These calculated values have been blurred a little, so none is exact

Task: estimate the approximate HSE06 result for substitutional Ca on the Hf site neighboring substitutional In on the Hf site in m-HfO2.
Answer: E_bind (E_F = E_v + E_g/2, positive if bound) -0.33 eV

Task: estimate the approximate HSE06 result for a Pt substitutional neighboring F at an interstitial site in c-Si.
Answer: E_bind (p-type limit, E_F = E_v, positive if bound) 0.02 eV